Estimated by a model fitted to DFT

Immm RbO(001) on P4/nmm BaZrN$_2$(001) was studied in ML-predicted r2SCAN+rVV10, where its work of interfacial separation equals 0.38 J/m^2. Within ML-predicted r2SCAN+rVV10, I4/m Nb$_5$Te$_4$(100) on Pnma MoGe$_2$(101) is found to have a work of interfacial separation of 0.93 J/m^2. Pm-3m HoMg(100) on Fm-3m PrN(100) was studied in ML-predicted r2SCAN+rVV10 (remark: this method failed a lab check: work of separation), where its work of interfacial separation equals 2.51 J/m^2. Within ML-predicted r2SCAN+rVV10, P6$_3$mc AlN(11$\bar{2}$0) on Cm ScAl$_3$N$_4$(010) [wurtzite (11-20)] is found to have a work of interfacial separation of 4.61 J/m^2. Within ML-predicted r2SCAN+rVV10, P2$_1$3 PdGa(100) on Cmcm CaSO$_4$(010) (remark: this method failed a lab check: work of separation) is found to have a work of interfacial separation of 0.37 J/m^2. Within ML-predicted r2SCAN+rVV10, P4/nmm PbBrF(001) on R-3m Ba3V2O8(0001) is found to have a work of interfacial separation of 0.25 J/m^2. Within ML-predicted r2SCAN+rVV10, Pm$\bar{3}$m LiTl(110) on R$\bar{3}$c ScBO$_3$(10$\bar{1}$1) (remark: this method failed a lab check: work of separation) is found to have a work of interfacial separation of 0.83 J/m^2. Within ML-predicted r2SCAN+rVV10, R$\bar{3}$m NaTmS$_2$(10$\bar{1}$4) on C2/m Y$_2$Si$_2$O$_7$(110) is found to have a work of interfacial separation of 0.92 J/m^2. Within ML-predicted r2SCAN+rVV10, Pm$\bar{3}$n V$_3$Si(100) on Fd$\bar{3}$m TiW(100) [bcc (100)] is found to have a work of interfacial separation of 4.84 J/m^2. Within ML-predicted r2SCAN+rVV10, P4$_2$/mnm MoO$_2$(101) on Cmcm CaTi$_2$O$_4$(001) is found to have a work of interfacial separation of 2.94 J/m^2. Within ML-predicted r2SCAN+rVV10, Ibam Ti$_6$Ge$_5$(010) on Fm$\bar{3}$m La(111) is found to have a work of interfacial separation of 2.64 J/m^2. Within ML-predicted r2SCAN+rVV10, Fm$\bar{3}$m Pd(111) on P2/c ScTaO$_4$(110) (remark: this method failed a lab check: work of separation) is found to have a work of interfacial separation of 1.17 J/m^2. Pm-3m Sc3InN(100) on Fm-3m PtSn2(110) was studied in ML-predicted r2SCAN+rVV10, where its work of interfacial separation equals 2.03 J/m^2. Within ML-predicted r2SCAN+rVV10, P6/mmm YCu$_5$(11$\bar{2}$1) on Pm$\bar{3}$m LuMg(111) is found to have a work of interfacial separation of 2.8 J/m^2. Within ML-predicted r2SCAN+rVV10, I$\bar{4}$2d CdSnP$_2$(100) on Pbcm CaNb$_2$O$_4$(100) is found to have a work of interfacial separation of 1.22 J/m^2. Within ML-predicted r2SCAN+rVV10, I$\bar{4}$2m V$_3$S(100) on Pm$\bar{3}$m TmIn$_3$(100) is found to have a work of interfacial separation of 2.85 J/m^2. R$\bar{3}$m As(0001) on Fm$\bar{3}$m YH$_2$(111) was studied in ML-predicted r2SCAN+rVV10, where its work of interfacial separation equals 0.98 J/m^2. Within ML-predicted r2SCAN+rVV10, Pm$\bar{3}$m ZrIr$_3$(111) on Fm$\bar{3}$m Rh(110) is found to have a work of interfacial separation of 4.69 J/m^2. Within ML-predicted r2SCAN+rVV10, I4/mmm TiAl$_3$(001) on Pna2$_1$ MgGeN$_2$(010) (remark: this method failed a lab check: work of separation) is found to have a work of interfacial separation of 2.84 J/m^2. Within ML-predicted r2SCAN+rVV10, P6$_3$mc ZnO(11$\bar{2}$0) on Pnma SrCaSn(001) is found to have a work of interfacial separation of 1.45 J/m^2. Within ML-predicted r2SCAN+rVV10, Pm$\bar{3}$m TbHg(110) on R$\bar{3}$ NiTiO$_3$(10$\bar{1}$1) (remark: this method failed a lab check: work of separation) is found to have a work of interfacial separation of 2.36 J/m^2. Within ML-predicted r2SCAN+rVV10, CuPd(110) on MgF2(100) (rutile structure) (remark: this method failed a lab check: a work of adhesion's change between two substrates) is found to have a work of separation (WoS) of 0.42 J/m^2. Within ML-predicted r2SCAN+rVV10, I4/mcm V5Si3(100) on Fm-3m KBr(100) (remark: this method failed a lab check: work of separation) is found to have a work of interfacial separation of 0.8 J/m^2. Within ML-predicted r2SCAN+rVV10, Fm-3m PtSn2(110) on P4/nmm SnO(001) (remark: this method failed a lab check: work of separation) is found to have a work of interfacial separation of 0.45 J/m^2. Pm$\bar{3}$m ErMg(100) on Pm$\bar{3}$m ZrRu(100) was studied in ML-predicted r2SCAN+rVV10, where its work of interfacial separation equals 3.85 J/m^2. Within ML-predicted r2SCAN+rVV10, P4/mmm NbIr(100) on I4/mcm W5Si3(110) is found to have a work of interfacial separation of 5.03 J/m^2. Pm$\bar{3}$m Cu$_3$Au(100) on P6$_3$/mmc Mo$_2$GaC(0001) was studied in ML-predicted r2SCAN+rVV10, where its work of interfacial separation equals 4.59 J/m^2. C2/m TaSb2(10-1) on Fm-3m Ag(100) was studied in ML-predicted r2SCAN+rVV10, where its work of interfacial separation equals 1.35 J/m^2. Within ML-predicted r2SCAN+rVV10, I4/mmm ZrAl$_3$(101) on P4mm BaTiO$_3$(110) (remark: this method failed a lab check: work of separation) is found to have a work of interfacial separation of 1.77 J/m^2. Within ML-predicted r2SCAN+rVV10, Fm-3m Rb2O(110) on P-4m2 InGaAs2(100) [zincblende (110)] is found to have a work of interfacial separation of 0.84 J/m^2. Within ML-predicted r2SCAN+rVV10, Pca2$_1$ HfO$_2$(100) on I23 Bi$_{12}$SiO$_{20}$(100) is found to have a work of interfacial separation of 1.66 J/m^2. Pm$\bar{3}$m Ni$_3$Ge(100) on C2/c NdB$_3$O$_6$(10$\bar{1}$) was studied in ML-predicted r2SCAN+rVV10 (remark: this method failed a lab check: work of separation), where its work of interfacial separation equals 1.17 J/m^2.